Compound & Space group & Functional & Refractive index at 589 nm \\
\hline
C$_6$H$_{10}$N$_4$O$_6$ & C2/c, no. 15 & ML-r²SCAN+rVV10 shifted to the HSE06 gap & 1.7 \\